ML-DFT-HSE06 gives Pt₇PdBiCuZn₄ (space group P2/m) an estimated band gap of 0.00 eV.

ML-HSE06 with spin-orbit coupling predicts that AgScSrS₃ (space group C2/m) has an estimated band gap of 1.30 eV.

ML-DD-RSH-CAM with spin-orbit coupling predicts that In₄RaSe₇ (space group C2/c) has an estimated band gap of 2.46 eV.

ML-DFT-HSE06 gives CsLi2TlCl6 (space group R-3) an estimated band gap of 3.75 eV.

ML-DFT-HSE06 gives AlUNa₂Ge₃Se₁₀ (space group Cmc2₁) an estimated band gap of 1.77 eV.

ML-DFT-HSE06 gives V₃Sb₄Pt₃AuS₂₁ (space group C2) an estimated band gap of 1.09 eV.

ML-DFT-HSE06 gives Pd₅Gd₄ (space group I4/mmm) an estimated band gap of 0.00 eV.

ML-DFT-HSE06 predicts that N₁₀F₆SnO₅ (space group P-1) has an estimated band gap of 4.34 eV.

ML-DFT-HSE06 predicts that LiMgP (space group F-43m) has an estimated band gap of 2.20 eV.

ML-DFT-HSE06 predicts that Zr2As2Te (space group P-1) has an estimated band gap of 0.00 eV.

ML-DFT-HSE06 predicts that BaMgCo2F8 (space group Cmmm) has an estimated band gap of 5.12 eV.

ML-PBE0 predicts that TaRb₃O₄ (space group P-43m) has an estimated band gap of 5.45 eV.

ML-DFT-HSE06 predicts that Sn₃CuNb₅ (space group P6₃/mcm) has an estimated band gap of 0.00 eV.

ML-DFT-HSE06 predicts that O₆H₁₆Br₄N₂Pb (space group Pnma) has an estimated band gap of 3.82 eV.

ML-DFT-HSE06 predicts that cesium bromate (space group R3m) has an estimated band gap of 5.62 eV.

ML-DD-RSH-CAM gives BeCaO₂ (space group P3₁21) an estimated band gap of 8.87 eV.